Q: What does ML-r²SCAN give for a Hf₃Y/a-HfSiO₄ stack, with 2 O/nm² at the interface (remark: a learned potential made the glass; this method failed a lab check)?
A: The effective work function is 3.76 eV.

Q: What does ML-r²SCAN give for a crystalline Ir/a-HfSiO₄ stack (remark: a learned potential made the glass; this method failed a lab check)?
A: The effective work function is 5.41 eV.

Q: What does ML-r²SCAN give for a CaSi/a-ZrO₂ stack (remark: a learned potential made the glass; this method failed a lab check)?
A: The effective work function is 3.56 eV.

Q: What does ML-r²SCAN give for a Ni₃Ru/a-HfSiO₄ stack (remark: a learned potential made the glass; this method failed a lab check)?
A: The effective work function is 4.56 eV.

Task: estimate the ML-r²SCAN result for a SbRu/a-HfSiO₄ stack (remark: a learned potential made the glass; this method failed a lab check).
Answer: effective work function 4.78 eV

Task: estimate the ML-r²SCAN result for a crystalline CuLu/a-ZrO₂ stack (remark: a learned potential made the glass; this method failed a lab check).
Answer: effective work function 3.52 eV

Q: What does ML-r²SCAN give for a Ti₃Hf/a-ZrO₂ stack, with 7 O/nm² at the interface (remark: a learned potential made the glass; this method failed a lab check)?
A: The effective work function is 3.60 eV.

Task: estimate the ML-r²SCAN result for a crystalline OsRu/a-HfO₂ stack (remark: a learned potential made the glass; this method failed a lab check).
Answer: effective work function 4.62 eV

Q: What does ML-r²SCAN give for a Ru₃Ir/a-HfSiO₄ stack (remark: a learned potential made the glass; this method failed a lab check)?
A: The effective work function is 4.69 eV.

Q: What does ML-r²SCAN give for a Hf₃Ba/a-Al₂O₃ stack (remark: a learned potential made the glass; this method failed a lab check)?
A: The effective work function is 3.24 eV.

Task: estimate the ML-r²SCAN result for Y3La on amorphous HfSiO4 (remark: a learned potential made the glass; this method failed a lab check).
Answer: effective work function 3.69 eV

Q: What does ML-r²SCAN give for a SbY/a-HfSiO₄ stack (remark: a learned potential made the glass; this method failed a lab check)?
A: The effective work function is 3.72 eV.